Estimates for ideal, clean interfaces

tetragonal ZrO2(101) on top of Cu2HgSiSe4(110) by ML-r2SCAN+rVV10 → ideal work of separation (W_sep) 0.4 J/m²
Cr(110)/TiO2-terminated SrTiO3(001) interface by ML-r2SCAN+rVV10 (remark: this method failed a lab check: a work of adhesion's change between two substrates) → separation work 2.2 J/m²